Rough figures, taken from calculations and perturbed at random

compound & symmetry & system & theory & remark & result \\
\hline
wurtzite GaN & P63mc & Mn-on-Ga substitution adjacent to the Li interstitial & approximate HSE06 & - & complex binding energy for total charge +2 -0.6 eV \\
rock-salt MgO & - & one Al atom in place of a host Mg atom with substitutional Ti on the Mg site as its nearest neighbour & approximate HSE06 & - & energy gain upon Al_Mg(+1) + Ti_Mg(+1) → Al_Mg–Ti_Mg(+2) -0.31 eV \\
monoclinic HfO2 & - & complex of a Nb_Hf substitution and an O_i interstitial & approximate HSE06 & the host may rearrange around Nb_Hf–O_i(-3) & binding energy for Nb_Hf(-1) + O_i(-2) → Nb_Hf–O_i(-3) -0.35 eV \\
HfZrO4 & Pc & one N atom in place of a host O atom as a nearest neighbour of a single O vacancy, an ordered alloy & approximate HSE06 & a level of N_O–v_O may be missing & binding energy (positive if they attract) (N_O(-1) + v_O(+2) → N_O–v_O(+1)) 0.97 eV \\